However they are worded, all statements below give machine-learned estimates of the named method's results, not calculations or measurements. Some random noise has been added.

Within the surrogate r2SCAN approximation, the best-site segregation energy (interface minus semiconductor interior) for Pt3In on Si(110) with the Cu interstitial at the interface (remark: an idealized interface) takes the value about -1.5 eV.
Next is one B atom in place of a host Si atom at the junction of Ni (fcc) and SiGe(110) (remark: an idealized interface), where surrogate r2SCAN puts the dopant segregation energy at about -0.7 eV.
In surrogate r2SCAN, the bulk-to-interface transfer energy (dopant energy at the best interface site minus that in the semiconductor) associated with the B_i defect at the interface that Ge(110) forms with Y3Si5 (AlB2 type with ordered vacancies) (remark: an idealized interface) is -3.0 eV.
We report the surrogate r2SCAN segregation energy (best interface site versus semiconductor bulk, negative values favour pile-up) for a single Ta interstitial at the interface of Mo (bcc) on SiGe(001) (remark: an idealized interface) as -2.8 eV.
In this work, the interface segregation energy (referenced to the dopant inside the semiconductor, negative if the best interface site attracts it) for the GdSi/Si(110) heterointerface hosting one C atom in an interstitial position (remark: an idealized interface) at the surrogate r2SCAN level is -3.2 eV.
Question: For the Zn_i defect at the junction of Ca (fcc) and Si(001) (remark: an idealized interface), what is the bulk-to-interface segregation energy in surrogate r2SCAN? Answer: -2.0 eV.
In surrogate r2SCAN, the best-site segregation energy associated with P at a site normally held by Si at the Si(111) face beneath a layer of Sr (remark: an idealized interface) is about -1.7 eV.
The surrogate r2SCAN prediction for the best-site segregation energy of the Rh2Sb/Si(001) heterointerface hosting interstitial Ni (remark: an idealized interface) is -1.31 eV.
In surrogate r2SCAN, the interface segregation energy (lowest-energy interface site minus semiconductor bulk site) associated with Te at a site normally held by Si at an interface site in the Lu (hcp)/Si(001) stack (remark: an idealized interface) is -2.92 eV.
Entry for Bi at a site normally held by Si at the junction of Hf3Si2 and Si(111) (remark: an idealized interface): surrogate r2SCAN segregation energy per atom (most stable interface position minus a position inside the semiconductor) = -0.8 eV.
We consider BaGe on Si(001) with interstitial Ti at the interface (remark: an idealized interface), for which the surrogate r2SCAN segregation energy per atom (most stable interface position minus a position inside the semiconductor) is -0.7 eV.
The entry for an interstitial Ag atom at the boundary between Si(111) and a film of Y5Ge3 (remark: an idealized interface) records the surrogate r2SCAN segregation energy (dopant energy at the best interface site minus that inside the semiconductor) as -2.02 eV.
In the surrogate r2SCAN description of the Ge-on-Si substitution where WB meets Si(001) (remark: an idealized interface), the segregation energy (dopant energy at the best interface site minus that inside the semiconductor) is -0.2 eV.
According to surrogate r2SCAN, the segregation energy per atom (most stable interface position minus a position inside the semiconductor) for interstitial N at the V3Sn (relaxed from COD 1540204)/Si(111) interface (remark: an idealized interface) equals -1.0 eV.
Surrogate r2SCAN segregation energy (dopant energy at the best interface site minus that inside the semiconductor) for one Ag atom in an interstitial position where Yb3Ge5 meets SiGe(001) (remark: an idealized interface): about -2.3 eV.
Surrogate r2SCAN | substitutional Zn on the Si site at the interface between Fe3Si and Si(111) (remark: an idealized interface) | segregation energy per dopant atom | about -1.67 eV
Evaluating the segregation energy per atom (most stable interface position minus a position inside the semiconductor) for the B_i defect at the Si(001) face beneath a layer of TaGe2 (CrSi2 type) (remark: an idealized interface) with surrogate r2SCAN gives -2.7 eV.
Evaluating the dopant segregation energy (positive if the dopant prefers the semiconductor interior to every interface site) for a substitutional N atom where HfGe (FeB type) meets Si(110) (remark: an idealized interface) with surrogate r2SCAN gives about -3.34 eV.
